Machine-learning estimates, not calculations

We ran ML-r2SCAN+rVV10 on Li(110)/HfGeO4(112) (scheelite type) (remark: this method failed a lab check: a work of adhesion's change between two substrates) and found that its work of interfacial separation per unit area is 2.69 J m-2.
When the NbGe2(0001)/Na3As(10-10) interface is calculated with ML-r2SCAN+rVV10 (remark: this method failed a lab check: work of separation), the interface separation energy is 1.01 J m-2.